Surrogate-model predictions

Compound; Functional; Remark; Work of separation [J/m²]
cubic Cu3TaTe4(110)/cubic GaSb(110); ML-r²SCAN+rVV10; -; 0.61
monoclinic ZnV2O6(201)/orthorhombic RuSb2(110); ML-r²SCAN+rVV10; -; 0.63
cubic YB6(110)/rhombohedral BiFeO3(11-20); ML-r²SCAN+rVV10; this method failed a lab check: work of separation; 2.83
tetragonal Mo2N(100)/cubic Yb(110); ML-r²SCAN+rVV10; -; 2.04
tetragonal CrO2(100)/tetragonal ZrO2(001); ML-r²SCAN+rVV10; this method failed a lab check: work of separation; 2.05
tetragonal TiAl(101)/orthorhombic SnS(100); ML-r²SCAN+rVV10; this method failed a lab check: work of separation; 1.61
tetragonal Ag2ZnSnS4(001)/cubic K2O(111); ML-r²SCAN+rVV10; -; 1.02
orthorhombic Co2Si(001)/hexagonal Ru7B3(10-10); ML-r²SCAN+rVV10; -; 5.19
hexagonal NbB2(0001)/cubic HoHg(111); ML-r²SCAN+rVV10; -; 3.52
TiSi2(111) [Fddd]/hexagonal MgB2(10-10); ML-r²SCAN+rVV10; -; 3.08
cubic RuAl(110)/SnSe(010) [Cmcm]; ML-r²SCAN+rVV10; this method failed a lab check: work of separation; 1.47
orthorhombic Ga(001)/orthorhombic Ni2Si(101); ML-r²SCAN+rVV10; -; 2.46
Pm-3m Sc3InN(110) on Pa-3 RuTe2(100); ML-r²SCAN+rVV10; this method failed a lab check: work of separation; 2.38
Pa-3 PdSb2(110) on Fm-3m PaN(111); ML-r²SCAN+rVV10; -; 2.96
Au(001)/Ta2Si(112) (CuAl2 structure) stack; ML-r²SCAN+rVV10; this method has passed no lab check, and failed one on pairs that react; 3.35
hexagonal Er(10-10)/TiO2(101) [I4_1/amd]; ML-r²SCAN+rVV10; this method failed a lab check: work of separation; 2.98
Pm-3m ScPt3(111) on Pm-3m Ni3Si(111); ML-r²SCAN+rVV10; -; 3.87
Fm-3m Al(110) on Pnma Cr3C2(001); ML-r²SCAN+rVV10; -; 3.36
hexagonal NbN(10-11)/cubic NiSi2(111); ML-r²SCAN+rVV10; -; 3.05
cubic VFeSb(100)/tetragonal AgLaOS(102); ML-r²SCAN+rVV10; -; 1.95
hexagonal Ru(0001)/cubic BeSe(110); ML-r²SCAN+rVV10; this method failed a lab check: work of separation; 1.56
cubic PrPt2(100)/hexagonal TaGe2(10-11); ML-r²SCAN+rVV10; -; 3.07
R-3m PtTe(0001) on I41/amd NbBO4(110); ML-r²SCAN+rVV10; this method failed a lab check: work of separation; 0.26
Ti(0001) on Ti5Si3(10−10) (Mn5Si3 structure); ML-r²SCAN+rVV10; this method has passed no lab check, and failed one on pairs that react; 4.32
cubic RuAl(111)/hexagonal Os(0001); ML-r²SCAN+rVV10; -; 4.84
Pnma Co2Si(100) on P63/mmc Tb(0001); ML-r²SCAN+rVV10; -; 4.37
hexagonal HfB2(10-11)/hexagonal WSe2(0001); ML-r²SCAN+rVV10; this method failed a lab check: work of separation; 0.76
cubic HfC(100)/tetragonal SrZnF4(001); ML-r²SCAN+rVV10; this method failed a lab check: work of separation; 1.45
cubic Fe(110)/cubic MgTe2(110); ML-r²SCAN+rVV10; this method failed a lab check: work of separation; 1.87
hexagonal Ti2GaN(0001)/orthorhombic CoB(001); ML-r²SCAN+rVV10; -; 6.41
P-3m1 Sc2C(0001) on P63/mmc Zr(0001); ML-r²SCAN+rVV10; -; 3.19
monoclinic Ta6S(001)/tetragonal ZrO2(100); ML-r²SCAN+rVV10; this method failed a lab check: work of separation; 2.64